Read every value below as a machine-learned estimate of what the stated method would give, not as a calculation or measurement. Some random noise has been added.

If you need the binding energy (energy released when two neutral defects form a neutral pair) for the 1NN complex of the Al-on-Si substitution with one Zn atom in place of a host Si atom in silicon, surrogate HSE06 gives about 0.4 eV.
If you need the relaxed work of adhesion for the Ni(001)/O-ended delafossite-type PtCoO2(0001) interface after the addition of an amount of N equivalent to 0.44 ML (remark: not checked against measurements), surrogate r2SCAN gives 1.7 J/m².
The binding energy (cost of moving the two defects far apart, all species neutral) obtained with surrogate HSE06 for the Y_Hf substitutional defect and P on the Hf sublattice side by side in HfZrO4 is about 4.9 eV.
Property: segregation energy; system: interstitial Cr sitting between the NiGe film and the Si(110) surface (remark: an idealized interface); surrogate r2SCAN value: -2.2 eV.
The short answer is that the surrogate r2SCAN dopant segregation energy for the Pd interstitial at the plane of contact between ZrGe2 (C49) and SiGe(001) (remark: an idealized interface) is about -1.3 eV.
If you need the association energy (energy released on pairing, with all species neutral) for Li occupying one Ge site as a nearest neighbour of O at an interstitial site in Ge (Fd-3m), surrogate HSE06 gives about 1.5 eV.
For interstitial C placed at the amorphous Mg0.8Al0.2O1.1-on-Si(001) interface (remark: an idealized interface; a learned potential made the glass), surrogate r2SCAN gives the solute segregation energy (energy with the dopant at its preferred interface site less that with it in the semiconductor) as 0.1 eV.
According to surrogate r2SCAN, the interfacial segregation energy for one In atom in place of a host Si atom in the interfacial region of TaB2/Si(001) (remark: an idealized interface) equals about 0.0 eV.
We report the surrogate r2SCAN relaxed separation work (lower of the values for leaving the impurity on the film or on the substrate) for TiO2-ended cubic perovskite-type SrTiO3(001) covered first with C at a dose of 8.8e14 cm^-2 and then with NiAl(110) (remark: not checked against measurements) as 0.61 J/m2.
The surrogate HSE06 data give the pair dissociation energy (energy needed to split the neutral pair into isolated neutral defects) for a complex of an interstitial S atom and a single Pt atom replacing Ge at nearest-neighbour separation in SiGe as 0.6 eV.
